NaTlS2 (space group Pna2_1, #33) / ML-r2SCAN / mean electron effective mass 0.30 m_e
ZrO(NO3)2 (space group R-3, #148) / ML-r²SCAN+rVV10 / mean electron effective mass 3.4 m_e
EuSn(BO3)2 (space group R-3, #148) / ML-r2SCAN / mean electron effective mass 0.66 m_e
Ti2SnO6 (space group P2/c, #13) / ML-r²SCAN+rVV10 / mean electron effective mass 1.79 m_e
Ge12H12F3NO3S (space group P1, #1) / ML-r²SCAN+rVV10 / mean electron effective mass 1.46 m_e
Co(TaS3)2·2H2O (space group P2_1/c, #14) / ML-r²SCAN+U+rVV10 / mean electron effective mass 5.6 m_e
ordered Mg0.5Cd0.5S (space group P-4m2, #115) / ML-r2SCAN / mean electron effective mass 0.238 m_e
CuHf2O5 (space group P2_1, #4) / ML-r2SCAN / mean electron effective mass 8.9 m_e
NaCuO2 (space group Amm2, #38) / ML-r²SCAN+U / mean electron effective mass 0.89 m_e
LaMgNb2O6 (space group R3, #146) / ML-r2SCAN / mean electron effective mass 3.7 m_e
C20H10Cl2N2O2 (space group P-1, #2) / ML-r2SCAN / mean electron effective mass 4.4 m_e
Ge14H16N14Zn (space group C2/m) / ML-r²SCAN+rVV10 / mean electron effective mass 0.43 m_e
Cs3RhCl6 (space group C2/m, #12) / ML-r²SCAN+rVV10 / mean electron effective mass 2.14 m_e
C10H14ClN3O2 (space group Cc) / ML-r²SCAN+rVV10 / mean electron effective mass 7.1 m_e
SrNi(CO3)2 (space group R-3m, #166) / ML-r²SCAN+U / mean electron effective mass 4.8 m_e
Na2NiHfO4 (space group P21/c) / ML-r2SCAN / mean electron effective mass 4.0 m_e
CsSr2ScZn2SnSe8 (space group Cmcm, #63) / ML-r²SCAN+rVV10 / mean electron effective mass 0.34 m_e
K3GaW4Cl24 (space group C2/c, #15) / ML-r²SCAN+U+rVV10 / mean electron effective mass 10.0 m_e
NaErF4 (space group P3, #143) / ML-r2SCAN / mean electron effective mass 0.62 m_e
HfVSi2O7 (space group C2) / ML-r²SCAN+U / mean electron effective mass 1.09 m_e
Cs2SeI2Cl4 (space group I4/mmm) / ML-r²SCAN+rVV10 / mean electron effective mass 0.40 m_e
KH3P2O6 (space group P2_1/c, #14) / ML-r2SCAN / mean electron effective mass 1.06 m_e
K3Tl3SnBr8 (space group R-3m, #166) / ML-r²SCAN+rVV10 / mean electron effective mass 0.62 m_e
Y2Ga2Sn2CO9 (space group R3, #146) / ML-r2SCAN / mean electron effective mass 1.31 m_e
InTeF (space group P4/nmm, #129) / ML-r2SCAN / mean electron effective mass 0.271 m_e
CsGaTiO4 (space group P6_3, #173) / ML-r2SCAN / mean electron effective mass 1.59 m_e
KRh3S5 (space group C2/m, #12) / ML-r2SCAN / mean electron effective mass 1.51 m_e
DyCoO3 (space group Pnma) / ML-r²SCAN+U / mean electron effective mass 1.40 m_e
Tl3BiSb2S8 (space group Ama2, #40) / ML-r²SCAN+rVV10, without spin-orbit coupling, over all directions / mean electron effective mass 0.69 m_e
Ba3CaLu2O9 (space group P-1, #2) / ML-r2SCAN / mean electron effective mass 1.17 m_e
LiAl(CO3)(OH)2 (space group C2/c, #15) / ML-r2SCAN / mean electron effective mass 0.65 m_e
C20H15ClN2O (space group R3, #146) / ML-r²SCAN+rVV10 / mean electron effective mass 6.9 m_e